# Output of a DFT surrogate for possibly hypothetical materials (not simulated directly)

Q: What does ML-r²SCAN give for the orthorhombic Sm$_{3}$SbO$_{7}$ (011) surface in Cmcm, #63 (remark: 4f levels left out)?
A: The ionization potential is 6.01 eV.

Q: What does ML-r²SCAN give for the (10-11) surface of Sc2CrTe2IrO12 in P-31c?
A: The ionization potential is 5.41 eV.

Q: What does ML-r²SCAN+rVV10 give for the orthorhombic lanthanum indium nitride LaInN$_{2}$ (100) surface in Pnma, #62?
A: The ionization potential is 4.27 eV.

Task: estimate the ML-r²SCAN+rVV10 result for the (01-18) surface of Ca2SbAt in R-3m.
Answer: ionization potential 4.14 eV

Task: estimate the ML-r²SCAN+rVV10 result for the monoclinic TlCuSc$_{2}$SeS$_{3}$ (12$\bar{3}$) surface in C2, #5.
Answer: ionization potential 5.01 eV

Task: estimate the ML-r²SCAN+rVV10 result for a (100) slab of monoclinic TmO(OH) in P2$_{1}$, #4 (remark: 4f levels left out).
Answer: ionization potential 5.51 eV

Q: What does ML-r²SCAN give for the hexagonal lanthanum cadmium aluminum sulfide La$_{3}$CdAlS$_{7}$ (10$\bar{1}$0) surface in P6$_{3}$, #173?
A: The ionization potential is 5.74 eV.

Task: estimate the ML-GGA-PBEsol result for the orthorhombic sodium thallium selenide NaTlSe (001) surface in Pnma, #62.
Answer: ionization potential 3.94 eV

Task: estimate the ML-r²SCAN result for the orthorhombic yttrium silver titanium oxide YAgTi$_{2}$O$_{6}$ (150) surface in Immm, #71.
Answer: ionization potential 6.04 eV

Q: What does ML-r²SCAN+rVV10 give for the monoclinic CuSbP$_{2}$Se$_{6}$ (011) surface in P2$_{1}$/m, #11?
A: The ionization potential is 5.28 eV.

Q: What does ML-r²SCAN give for the rhombohedral Ag$_{3}$Mg$_{2}$AsO$_{6}$ (11$\bar{2}$0) surface in R$\bar{3}$c, #167?
A: The ionization potential is 5.22 eV.

Task: estimate the ML-r²SCAN+rVV10 result for the monoclinic magnesium cadmium selenide Mg$_{2}$CdSe$_{3}$ (010) surface in Cc, #9.
Answer: ionization potential 6.43 eV

Task: estimate the ML-r²SCAN result for the triclinic Cu$_{4}$Se$_{24}$I$_{7}$Cl (111) surface in P$\bar{1}$, #2.
Answer: ionization potential 5.44 eV

Q: What does ML-r²SCAN give for the cubic Mg$_{27}$TeSe$_{26}$ (100) surface in F$\bar{4}$3m, #216?
A: The ionization potential is 5.88 eV.

Q: What does ML-r²SCAN+U+rVV10 give for the cubic strontium iodide (100) surface in Fd$\bar{3}$m, #227?
A: The ionization potential is 6.56 eV.

Q: What does ML-r²SCAN give for the hexagonal sodium cadmium phosphide NaCdP (0001) surface in P6$_{3}$/mmc, #194?
A: The ionization potential is 2.44 eV.